Machine-learning estimates for real and hypothetical materials (not calculations):

C₈H₅NO₂ in P-1, #2 was studied in ML-HSE06, where its static εr equals 4.27. Within ML-r2SCAN, with HSE06's ε∞, In₈O₂₁ (indium oxide) in P1, #1 is found to have a static εr of 11.9.